Surrogate-model predictions for possibly hypothetical materials

Task: estimate the ML-r2SCAN+rVV10 result for bilayer YTe2Se (remark: this method failed a lab check).
Answer: work of adhesion (W_ad) 0.387 J/m²

Q: What does ML-r2SCAN give for Ag2CdGeTe4 [I-4, No. 82]?
A: The ε_elec from r2SCAN is 11.7.